Estimates from a network trained on simulations for possibly hypothetical materials (not first-principles results)

We ran ML-PBEsol on the (01-12) surface of Nd3P2Te (P-3m1) and found that its surface energy is 0.66 J/m2.